Estimates for ideal, clean interfaces

{"formula": "TaIr3(100)/KZnF3(100) interface", "xc": "ML-r2SCAN+rVV10", "remark": "this method failed a lab check: work of separation", "work of separation (WoS) [J/m^2]": 1.93}